Rough figures, taken from calculations and perturbed at random

{"compound": "2H-WS2", "space_group": "P63/mmc", "system": "V_S defect in the first coordination shell of a single Mo atom replacing W", "method": "approximate HSE06", "association energy for Mo_W(0) + v_S(0) → Mo_W–v_S(0) [eV]": -0.39}
{"compound": "4H-SiC", "system": "B at a site normally held by C directly beside substitutional Al on the Si site", "method": "approximate HSE06", "binding energy of the complex formed via Al_Si(-1) + B_C(-1) → Al_Si–B_C(-2) [eV]": -1.15}
{"compound": "polar orthorhombic HfO2", "system": "complex of an Y atom occupying a Hf site and a H_i interstitial", "method": "approximate HSE06", "binding energy (attraction positive) for Y_Hf(-1) + H_i(+1) → Y_Hf–H_i(0) [eV]": 0.48}
{"compound": "zinc-blende ZnS", "system": "first-neighbour pair formed by the Al_Zn substitutional defect and a vacancy left by a missing S atom", "method": "approximate HSE06", "defect-pair binding energy for Al_Zn(+1) + v_S(-2) → Al_Zn–v_S(-1) [eV]": 1.25}
{"compound": "diamond cubic Si", "system": "Fe interstitial with Zn on the Si sublattice as its nearest neighbour", "method": "approximate HSE06", "neutral-state association energy [eV]": 2.28}
{"compound": "zinc-blende SiGe", "system": "Sn substituting for Ge next to a missing Ge atom, an ordered alloy", "method": "approximate HSE06", "remark": "Sn_Ge–v_Ge(-1) can rearrange into a lower defect; Sn_Ge(0) can rearrange into a lower defect; v_Ge(-1) can rearrange into a lower defect", "binding energy when E_F lies at mid-gap [eV]": 0.29}